Machine-learning estimates, not calculations

When ZrMo2(100) [Fd-3m] on a LaAlO3(01-12) [R-3c] substrate is calculated with surrogate r²SCAN+rVV10 (remark: this method failed a lab check: work of separation), the work of interfacial separation is 2.71 J m-2.
When Ti6Ge5(010) [Ibam] on a ScN(100) [Fm-3m] substrate is calculated with surrogate r²SCAN+rVV10 (remark: this method failed a lab check: work of separation), the work of interfacial separation is 1.45 J m-2.
We ran surrogate r²SCAN+rVV10 on Pnma SrZrO3(101) on P4mm BaTiO3(100) and found that its work of interfacial separation is 3.1 J m-2.
When YCuO2(11-22) [P63/mmc] on a PbZrO3(001) [Pbam] substrate is calculated with surrogate r²SCAN+rVV10, the work of interfacial separation is 1.44 J m-2.